Estimates for ideal, clean interfaces

{"compound": "Re(10-10) [P6₃/mmc]/Na₄OI₂(001) [I4/mmm] interface", "method": "ML-estimated r2SCAN+rVV10", "remark": "this method failed a lab check: work of separation", "work of separation [J/m²]": 0.7}
{"compound": "Rh(111) [Fm-3m]/Co₂MnGe(110) [Fm-3m] interface", "method": "ML-estimated r2SCAN+rVV10", "work of separation [J/m²]": 4.7}
{"compound": "R-3m Bi4Se3(0001) on Pm-3m PrHg(110)", "method": "ML-estimated r2SCAN+rVV10", "work of separation [J/m²]": 1.6}
{"compound": "Sn(110) [I4₁/amd]/PdSb₂(111) [Pa-3] interface", "method": "ML-estimated r2SCAN+rVV10", "work of separation [J/m²]": 2}
{"compound": "W(110) [Im-3m]/Ba₂ZrS₄(001) [I4/mmm] interface", "method": "ML-estimated r2SCAN+rVV10", "remark": "this method failed a lab check: work of separation", "work of separation [J/m²]": 1.6}
{"compound": "TiO₂(101) [P4₂/mnm]/SiS₂(100) [Ibam] interface", "method": "ML-estimated r2SCAN+rVV10", "work of separation [J/m²]": 0.2}
{"compound": "Cmc21 Si2N2O(100) on Fdd2 PdF4(100)", "method": "ML-estimated r2SCAN+rVV10", "work of separation [J/m²]": 3.3}
{"compound": "CoGe(100) [C2/m]/BaSe₃(001) [P-42₁m] interface", "method": "ML-estimated r2SCAN+rVV10", "remark": "this method failed a lab check: work of separation", "work of separation [J/m²]": 1.5}
{"compound": "Pnma Co2Si(001) on P-6m2 MoP(10-10)", "method": "ML-estimated r2SCAN+rVV10", "work of separation [J/m²]": 3.1}
{"compound": "Ta₂N(10-10) [P-31m]/ScNbO₄(010) [P2/c] interface", "method": "ML-estimated r2SCAN+rVV10", "remark": "this method failed a lab check: work of separation", "work of separation [J/m²]": 2.7}
{"compound": "TbZn(100) [Pm-3m]/K₂PtS₂(001) [Immm] interface", "method": "ML-estimated r2SCAN+rVV10", "remark": "this method failed a lab check: work of separation", "work of separation [J/m²]": 1.2}
{"compound": "Cu₂ZnSiTe₄(103) [I-42m]/WSe₂(0001) [P6₃/mmc] interface", "method": "ML-estimated r2SCAN+rVV10", "work of separation [J/m²]": 0.2}
{"compound": "ZrO₂(110) [Pca2₁]/PtS(101) [P4₂/mmc] interface", "method": "ML-estimated r2SCAN+rVV10", "work of separation [J/m²]": 1.3}
{"compound": "Bi₂GeO₅(100) [Cmc2₁]/Cu₃TaSe₄(100) [P-43m] interface", "method": "ML-estimated r2SCAN+rVV10", "work of separation [J/m²]": 0.5}
{"compound": "Im-3m W(110) on Pnma YCuS2(001)", "method": "ML-estimated r2SCAN+rVV10", "remark": "this method failed a lab check: work of separation", "work of separation [J/m²]": 1.7}
{"compound": "NiSi₂(110) [Fm-3m]/ScRh₃(110) [Pm-3m] interface", "method": "ML-estimated r2SCAN+rVV10", "work of separation [J/m²]": 4.4}